Task: estimate the ML-DFT-r2SCAN result for cubic Co1 Cr2 Hf1 in F-43m.
Answer: lowest plasmon excitation energy 16.2 eV